Calculated results with some random noise added

MgO (Fm-3m), Sn migration by the interstitial mechanism, rock-salt, charge +2 by approximate r²SCAN → migration barrier (in all three dimensions) 2 eV
Al₂O₃ (C2/m, #12), interstitial palladium (Pdᵢ) diffusion, θ-phase, neutral charge state by approximate r²SCAN → migration barrier (along [0 1 0]) 0.44 eV
4H-SiC (P6₃mc, #186), (Ti_Si + Oᵢ) complex by approximate HSE → binding energy (positive if they attract) (Ti_Si(0) + O_i(+1) → Ti_Si–O_i(+1)) 0.75 eV
alpha-quartz SiO2 (P3221), C on O's site next to Hf on Si's site by approximate HSE → binding energy (positive if they attract) (between neutral defects) -0.88 eV
HfSiO₄ (I4₁/amd, #141), (Si_Hf + v_Hf) complex by approximate HSE → transition level above valence band (0/-1) 1.76 eV
Si₂N₂O (Cmc2₁, #36), interstitial gallium (Gaᵢ) diffusion, orthorhombic, 1+ charge state by approximate r²SCAN → migration barrier (along [0 0 1]) 0.61 eV
diamond cubic Si (Fd-3m), Al on Si's site next to interstitial F by approximate HSE → binding energy (positive if they attract) (between neutral defects) 2.86 eV
beta-Ga₂O₃ (C2/m, #12), (C_O + Li_Ga) complex by approximate HSE (remark: C_O–Li_Ga(-1) has rearranged away from the named sites; C_O–Li_Ga(-2) has rearranged away from the named sites) → transition level above valence band (-1/-2) 3.61 eV
Y₂O₃ (Ia-3, #206), sulfur–vacancy pair moving on the oxygen sublattice, bixbyite, neutral charge state by approximate HSE (remark: At the highest saddle the closed shell isn't the lowest electronic state) → migration barrier (in all three dimensions) 2.65 eV
zinc-blende GaAs (F-43m), Be on Ga's site next to Ga on As's site by approximate HSE → binding energy (positive if they attract) (between neutral defects) 1.35 eV
2H-WS2 (P63/mmc), Cl on S's site next to Cl on S's site by approximate HSE (remark: Cl_S–Cl_S(+2) has its parts in two layers) → transition level above valence band (+2/+1) 1.23 eV
TiO₂ (P4₂/mnm, #136), aluminum–vacancy pair moving on the titanium sublattice, rutile, 5- charge state by approximate HSE (remark: The guest and the vacancy have formal charges of one sign, so they may repel, and be kept together only by the definition) → migration barrier (in all three dimensions) 1.9 eV
BeO (P6₃mc, #186), interstitial chlorine (Clᵢ) diffusion, wurtzite, 1- charge state by approximate HSE → migration barrier (in all three dimensions) 1.49 eV
monoclinic ZrO₂ (P2₁/c, #14), (Ca_Zr + Hᵢ) complex by approximate HSE (remark: the host may rearrange around Ca_Zr–H_i(+1); the host may rearrange around Ca_Zr(0)) → binding energy (positive if they attract) (Ca_Zr(0) + H_i(+1) → Ca_Zr–H_i(+1)) 0.04 eV
zinc-blende GaSb (F-43m), vacancy of Ga next to interstitial H by approximate HSE → binding energy (positive if they attract) (v_Ga(-3) + H_i(+1) → v_Ga–H_i(-2)) 1.6 eV
AlAs, (O_As + Hᵢ) complex by approximate HSE → transition level above valence band (+2/0) -0.27 eV
β-Si₃N₄, (C_N + Oᵢ) complex by approximate HSE → binding energy (positive if they attract) (C_N(+1) + O_i(+1) → C_N–O_i(+2)) 2.49 eV
bixbyite In₂O₃, (Zn_In + Zr_In) complex by approximate HSE → transition level above valence band (+1/0) -0.4 eV
GaN, (S_N + Hᵢ) complex by approximate HSE → binding energy (positive if they attract) (S_N(+1) + H_i(-1) → S_N–H_i(0)) 0.99 eV
monoclinic HfO2 (P21/c), Lu on Hf's site next to Mg on Hf's site by approximate HSE (remark: the host may rearrange around Lu_Hf–Mg_Hf(+2); the host may rearrange around Lu_Hf–Mg_Hf(+1)) → transition level above valence band (+2/+1) 0.22 eV
ZnGaInO₄ (P2/m, #10), (Mg_Zn + N_O) complex, an ordered alloy by approximate HSE → transition level above valence band (0/-1) 2.1 eV
GaP, arsenic–vacancy pair moving on the phosphorus sublattice, 1+ charge state by approximate r²SCAN → migration barrier (in all three dimensions) 2.55 eV
zinc-blende BN, (Be_B + C_N) complex by approximate HSE → binding energy (positive if they attract) (Fermi level at mid-gap) -1.55 eV
rhombohedral perovskite AlLaO₃, (N_O + v_Al) complex by approximate HSE → transition level above valence band (+1/-3) 2.27 eV
rutile SnO₂ (P4₂/mnm, #136), (In_Sn + In_Sn) complex by approximate HSE → binding energy (positive if they attract) (between neutral defects) 0.44 eV
ordered Hf₀.₅Zr₀.₅O₂ (Pc, #7), (Ta_Hf + v_Zr) complex, an ordered alloy by approximate HSE (remark: the host may rearrange around Ta_Hf–v_Zr(0); Ta_Hf–v_Zr can rearrange into a lower defect) → transition level above valence band (0/-1) 1.3 eV
CdTe, (Cl_Te + Hᵢ) complex by approximate HSE → binding energy (positive if they attract) (Cl_Te(+1) + H_i(+1) → Cl_Te–H_i(+2)) -0.35 eV
YF₃ (Pnma, #62), interstitial gallium (Gaᵢ) diffusion, orthorhombic, 1+ charge state by approximate r²SCAN → migration barrier (along [0 1 0]) 1.1 eV
zinc-blende Si₀.₅Ge₀.₅ (F-43m, #216), (P_Si + P_Si) complex, an ordered alloy by approximate HSE (remark: P_Si–P_Si(+2) can rearrange into a lower defect; P_Si–P_Si can rearrange into a lower defect; P_Si(+1) can rearrange into a lower defect) → binding energy (positive if they attract) (P_Si(+1) + P_Si(+1) → P_Si–P_Si(+2)) -0.22 eV
AlN, (Hf_Al + Zn_Al) complex by approximate HSE → transition level above valence band (0/-1) 5.9 eV
diamond-cubic Ge (Fd-3m), As on Ge's site next to Ga on Ge's site by approximate HSE → binding energy (positive if they attract) (As_Ge(+1) + Ga_Ge(-1) → As_Ge–Ga_Ge(0)) 0.81 eV
InP, (Se_P + Si_In) complex by approximate HSE → binding energy (positive if they attract) (Se_P(+1) + Si_In(+1) → Se_P–Si_In(+2)) -0.52 eV